# Properties predicted by machine learning for possibly hypothetical materials (not calculations)

When the (0001) surface of Be8SiC5 (space group P-3) is calculated with ML-r²SCAN+rVV10, the ionization potential is 3.7 eV.
We ran ML-DFT-r2SCAN on tetragonal CuNiYGe2 (space group I-4m2) and found that its bulk modulus is 122 GPa.
We ran ML-DFT-r2SCAN on hexagonal PbMo3Tc4InZr2Na2 (space group P-6m2) and found that its shear modulus is 40 GPa.
When a-AlYSiOx (Al:Y:Si = 43:29:28) is calculated with ML-r²SCAN+rVV10 (remark: a learned potential made the glass), the formation energy is -3.3 eV/atom.